Formula	Functional	Estimated second layer's gap [eV]
In0.3125Ga0.6875As0.75P0.25/Si0.46875Ge0.53125 on Si0.25Ge0.75(001)	ML-HSE06 with spin–orbit coupling	0.89
In0.375Al0.0625Ga0.5625P/AlAs1−xPx (x = 0.6875) heterojunction (substrate: GaAs(001))	ML-HSE06 with spin–orbit coupling	1.87
In0.1875Al0.8125As0.8125Sb0.1875/InSb heterojunction (substrate: InAs(001))	ML-HSE06 with spin–orbit coupling	0.131
InAs/Hg0.3125Cd0.6875S0.625Se0.375 on GaSb(001)	ML-HSE06 with spin–orbit coupling	1.06